Estimates, from a fitted model

# ML-estimated shear modulus [gigapascals]; ML-estimated bulk modulus K [GPa]; ML-estimated enthalpy of formation [eV/atom]; ML-estimated Debye temperature [K]
Mg3Zr3Al2O12 = 90 163 -3.5 653
ZnGaF5 = 37.8 66 -2.8 407
Be3S = 86 101 -0.41 831
CsSr2ReO6 = 31.5 80 -2.5 276
Ag<sub>4</sub>Fe<sub>2</sub>Ge<sub>3</sub>O<sub>10</sub> = 27.5 100 -1.3 288
CGaTb<sub>2</sub> = 48.2 86 -0.60 310
Mg<sub>3</sub>O<sub>12</sub>Sc<sub>2</sub>Si<sub>3</sub> = 84 151 -3.4 735
B<sub>4</sub>Br<sub>3</sub>Co<sub>9</sub>O<sub>15</sub> = 37.2 82 -1.7 376
Mo0.95Ti0.05 = 122 259 -0.03 448
Os<sub>0.8</sub>Cr<sub>0.2</sub>O<sub>2</sub> = 102 263 -1.3 467
orthorhombic MnC₅I₀.₉₄Cl₀.₀₆O₅ (Cmcm, #63) = 10.1 19.9 -0.78 242
Co<sub>2</sub>H<sub>2</sub>O<sub>5</sub>Si = 39.4 87 -1.8 486
Sr2Y2S5 = 30.9 58 -2.4 307
N<sub>4</sub>O<sub>3</sub>Sm<sub>2</sub>Ti<sub>3</sub> = 97 185 -2.5 520
CaYb3 = 9.7 16.6 -0.07 126
GaPd<sub>2</sub>Sn<sub>2</sub>Ti = 46.9 110 -0.57 285